According to ML-r2SCAN meta-GGA, the V2In3 (001) surface (No. 139) has an adsorption energy of S by r2SCAN of -0.9 eV. According to ML-r2SCAN with HSE06 band edges, YIr on InGaAs2(110) (remark: this method failed a lab check) has an electron barrier of -0.2 eV. At the ML-r2SCAN meta-GGA level, the (100) surface of Si3MgIn (P21/m) shows a work function of 4.1 eV. At the ML-PBEsol+U level, NaGaSi2O6 (Pbcn) shows an electronic permittivity of 3.0. According to ML-r2SCAN+rVV10, glassy TaHfOx (Ta:Hf = 93:7) (remark: a learned potential made the glass) has a formation energy of -3.1 eV/atom. At the ML model of the study of adsorption in HSE06 (starting from r2SCAN's structures) level, the (0001) surface of La15FeGe9 (P63mc) shows an adsorption energy of F by HSE06 of -3.1 eV. According to ML-HSE06 + spin-orbit coupling, the In0.6875Ga0.3125As/AlAs0.75Sb0.25 heterojunction (substrate: In0.3125Ga0.6875As(001)) (remark: this method failed a lab check) has a hole barrier from the first layer into the second of 0.3 eV. At the ML-r2SCAN meta-GGA level, BiGaO2Se (No. 99) shows a shear modulus of 39 GPa. According to ML-r2SCAN and PBEsol+U, Cu2FeO4 (No. 88) has a static dielectric constant of 23. According to ML-r2SCAN meta-GGA, the Pb2As3O6I (001) surface (No. 11) (from the bulk band edges) has an ionization potential of 6.1 eV. At the ML-r2SCAN meta-GGA level, Mg9Fe2Ni3H14Ru12 (No. 62) (remark: without LO-TO splitting) shows a highest zone-center phonon frequency of 1272 cm⁻¹. At the ML-r2SCAN, quasi-harmonic to first order level, Cr6SiS4 (No. 63) shows a mean linear thermal expansion at 300 K by r2SCAN of 15 10⁻⁶/K.